Machine-learning estimates for possibly hypothetical materials (not calculations)

Cd2CuIn3Mg3 [P-62m, #189] by ML-r²SCAN -> density of states at the Fermi level 0.317 per eV per atom
Nb2Pd2SnTiZn10 [P63mc, #186] by ML-r²SCAN -> density of states at the Fermi level 0.382 per eV per atom
CoFeGeIr [P3112, #151] by ML-r²SCAN -> density of states at the Fermi level 0.463 per eV per atom
C2F3La6N [C2/m, #12] by ML-r²SCAN -> density of states at the Fermi level 0.367 per eV per atom